formula & method & interfacial energy per unit area (γ$_{int}$) [J m⁻²] \\
\hline
α-FeSi$_{2}$/CdZnTe$_{2}$(110) interface & ML-r2SCAN meta-GGA & 1.82 \\
Sn/O-terminated diamond(111) interface & ML-r2SCAN meta-GGA & -2.42 \\
Ag$_{3}$Sn/6H-SiC(000-1) interface & ML-r2SCAN meta-GGA & 1.79 \\
Pd$_{2}$Ge/BeTe(110) interface & ML-r2SCAN meta-GGA & 1.11 \\
TiCu$_{2}$Al/Cd$_{2}$SeTe(001) interface & ML-r2SCAN meta-GGA & 0.63 \\
CrSi/3C-SiC(110) interface & ML-r2SCAN meta-GGA & 2.74 \\
TiRh$_{3}$/BeTe(001) interface & ML-r2SCAN meta-GGA & 0.62 \\
SrVO$_{3}$/SiGe(100) interface & ML-r2SCAN meta-GGA & -1.22 \\
Zr$_{5}$Si$_{3}$/GaP(110) interface & ML-r2SCAN meta-GGA & 0.16 \\
TiFe$_{2}$/BP(001) interface & ML-r2SCAN meta-GGA & 2.03 \\
TiN/Ga$_{2}$AsSb(001) interface & ML-r2SCAN meta-GGA & 1.68 \\
RhGe/AlGaAs$_{2}$(001) interface & ML-r2SCAN meta-GGA & 1.00 \\
Fe$_{3}$Si/O-terminated diamond(111) interface & ML-r2SCAN meta-GGA & -2.69 \\
TiRe/InAlAs$_{2}$(001) interface & ML-r2SCAN meta-GGA & 0.37 \\
CrSi on GaAs(001) & ML-r2SCAN meta-GGA & 1.85 \\
W$_{5}$Si$_{3}$/InAlP$_{2}$(110) interface & ML-r2SCAN meta-GGA & 1.56 \\